Properties predicted by machine learning for known or invented materials (not calculations):

With ML-r2SCAN+rVV10, we obtain for C9H13NO3 in P-1, No. 2 a bulk modulus of 14 GPa.